Approximate values from a learned model for possibly hypothetical materials.

| formula | functional | remark | W_sep [J/m2] |
|---|---|---|---|
| double-layer SrB₂S₆ | ML-r2SCAN+rVV10 | this method failed a lab check | 0.344 |
| double-layer MnPS₃ | ML-r2SCAN+rVV10 | this method failed a lab check | 0.247 |
| bilayer Nb2NiSe4 | ML-r2SCAN+rVV10 | this method failed a lab check | 0.377 |
| double-layer Cu₂HfS₄ | ML-r2SCAN+rVV10 | this method failed a lab check | 0.360 |
| double-layer Ta₄Co₂HfSe₁₂ | ML-r2SCAN+rVV10 | this method failed a lab check | 0.334 |
| double-layer HgCdPCl | ML-r2SCAN+rVV10 | this method failed a lab check | 0.384 |
| double-layer HfNbS₄ | ML-r2SCAN+rVV10 | this method failed a lab check | 0.325 |
| bilayer YSe3 | ML-r2SCAN+rVV10 | this method failed a lab check | 0.372 |
| double-layer VC₄O₄Br(H₂O)₂ | ML-r2SCAN+rVV10 | this method failed a lab check | 0.324 |
| bilayer TiVS4 | ML-r2SCAN+rVV10 | this method failed a lab check | 0.344 |
| double-layer NaSnPO₃F(OH) | ML-r2SCAN+rVV10 | this method failed a lab check | 0.565 |
| double-layer ScAgP₂S₆ | ML-r2SCAN+rVV10 | this method failed a lab check | 0.242 |
| double-layer Nb₃IrS₈ | ML-r2SCAN+rVV10 | this method failed a lab check | 0.354 |
| double-layer PbBi₂S₄ | ML-r2SCAN+rVV10 | this method failed a lab check | 0.280 |
| double-layer TaTe₂I₂ | ML-r2SCAN+rVV10 | this method failed a lab check | 0.243 |
| double-layer As₂S₃ | ML-r2SCAN+rVV10 | this method failed a lab check | 0.261 |
| bilayer WAg2S4 | ML-r2SCAN+rVV10 | this method failed a lab check | 0.235 |
| bilayer SnP2S6 | ML-r2SCAN+rVV10 | this method failed a lab check | 0.245 |
| double-layer SrBr₂(H₂O)₂ | ML-r2SCAN+rVV10 | this method failed a lab check | 0.472 |
| double-layer Tc₂Se₂O₇F₂ | ML-r2SCAN+rVV10 | this method failed a lab check | 0.477 |
| double-layer NiS | ML-r2SCAN+rVV10 | this method failed a lab check | 0.454 |
| double-layer Bi₃Te₄ | ML-r2SCAN+rVV10 | this method failed a lab check | 0.332 |
| bilayer CaHCl | ML-r2SCAN+rVV10 | this method failed a lab check | 0.363 |
| double-layer WCu₂S₄ | ML-r2SCAN+rVV10 | this method failed a lab check | 0.277 |
| bilayer GaNiSe4 | ML-r2SCAN+rVV10 | this method failed a lab check | 0.403 |
| double-layer TaCoTe₂ | ML-r2SCAN+rVV10 | this method failed a lab check | 0.372 |
| double-layer PTeO₄(OH) | ML-r2SCAN+rVV10 | this method failed a lab check | 0.359 |
| double-layer TaCo₂Te₂ | ML-r2SCAN+rVV10 | this method failed a lab check | 0.378 |
| bilayer Pd3Pb2Te2 | ML-r2SCAN+rVV10 | this method failed a lab check | 0.572 |
| double-layer Li₂TeO₃ | ML-r2SCAN+rVV10 | this method failed a lab check | 0.274 |
| double-layer HgBi₂Se₄ | ML-r2SCAN+rVV10 | this method failed a lab check | 0.365 |
| double-layer AgAlP₂Se₆ | ML-r2SCAN+rVV10 | this method failed a lab check | 0.257 |